# Approximate values from a learned model for real and hypothetical materials

Q: What does ML-r²SCAN give for Y3MnRh8 [R3m]?
A: The reflectance (dip in reflectance) is 58.3 %.

Q: What does ML-r²SCAN give for Zn4As [R-3m]?
A: The interband ε2 (2 eV) is 25.9.

Task: estimate the ML-r²SCAN result for monoclinic OsSi₆Ni [No. 10].
Answer: states at Fermi level with spin-orbit coupling 0.194 per eV per atom

Q: What does ML-r²SCAN give for rhombohedral AuSc₂BC [No. 160]?
A: The plasmonic quality −ε1/ε2 at 633 nm is 0.07.

Task: estimate the ML-r2SCAN and r2SCAN+rVV10 result for monoclinic SnIn₄Ba₄SbAs₇ [No. 11].
Answer: ionic permittivity 9.7

Task: estimate the ML-r²SCAN result for triclinic Al₂YBAs₃N [No. 1].
Answer: largest longitudinal g 55 mV m/N

Task: estimate the ML-r²SCAN result for tetragonal ThHfO₄ [No. 109].
Answer: mean longitudinal polar phonon 68.1 meV

Task: estimate the ML-r2SCAN+rVV10 and r2SCAN result for tetragonal In₃AgP₂S₂ [No. 115].
Answer: largest longitudinal e 0.26 C/m²

Task: estimate the ML-r²SCAN result for hexagonal Pd₆Co₄VHf [No. 194].
Answer: largest spin moment within a sphere 2.10 μB

Task: estimate the ML-r²SCAN result for tetragonal InTiMo₂C [No. 123].
Answer: lowest plasma frequency 3.38 eV

Task: estimate the ML-r2SCAN+rVV10 result for rhombohedral Al₃Nb₂Zr₃La₆P₃N₃ [No. 160].
Answer: elastic constant (C12) 65 GPa

Q: What does ML-r²SCAN give for Sc3Fe2Ag [P4/mmm]?
A: The reflectance (550 nm) is 46.8 %.

Q: What does ML-PBEsol+U give for monoclinic Mo₃HfGd₄C₁₆ [No. 4]?
A: The strongest infrared line's intensity is 3610 km/mol.

Q: What does ML-r²SCAN give for cubic GaCo₄CuS₈ [No. 216]?
A: The Debye temperature of the mean phonon frequency is 529 K.

Task: estimate the ML-DD-RSH-CAM result for N on the S site in orthorhombic Ag₂SiSeS₂ [No. 44] (remark: further charges may be stable).
Answer: transition level below conduction band (+1/0) 1.87 eV

Q: What does ML-r²SCAN give for orthorhombic MgScSr [No. 62]?
A: The reflectance (650 nm) is 59.8 %.

Task: estimate the ML-r2SCAN+rVV10 result for tetragonal Bi₈Ag₅In₁₂Tl₅S₄₀ [No. 111].
Answer: gap slope with pressure 8 meV/GPa

Task: estimate the ML-r²SCAN result for tetragonal Au₂MoNiCuCr₂ [No. 129].
Answer: reflectance (550 nm) 60.2 %

Task: estimate the ML-r2SCAN shifted to the HSE06 gap result for monoclinic Cs₃H₂Br₄ [No. 11].
Answer: birefringence at long wavelengths 0.070

Task: estimate the ML-r²SCAN result for PdAs2Se2 [R-3m].
Answer: states at Fermi level 0.308 per eV per atom

Q: What does ML-r²SCAN give for hexagonal Zn₄Sn₆La [No. 187]?
A: The interband ε2 (5 eV) is 3.91.

Task: estimate the ML-HSEsol result for tetragonal InZn₂AgS₄ [No. 121].
Answer: density 4.62 g/cm³

Task: estimate the ML-PBEsol+U result for rhombohedral Y₄SrSe₈ [No. 166].
Answer: highest polar longitudinal frequency 238 cm-1

Q: What does ML-r²SCAN give for HoCoAu5 [P4/mmm]?
A: The interband ε2 (5 eV) is 6.70.